Compound & Method & Shortest distance across [Å] \\
\hline
Fm-3m LaP(100) on Fm-3m BaS(100) & ML-r²SCAN+rVV10 & 3.08 \\
OsP$_2$(001) [Pnnm]/RbTbS$_2$(10-14) [R-3m] & ML-r²SCAN+rVV10 & 2.24 \\
P42/mnm ZnSb2O6(100) on Fm-3m KCl(100), fit 2 & ML-r²SCAN+rVV10 & 2.48 \\
HgI$_2$(001) [P4$_2$/nmc]/PbTe(100) [Fm-3m] & ML-r²SCAN+rVV10 & 3.66 \\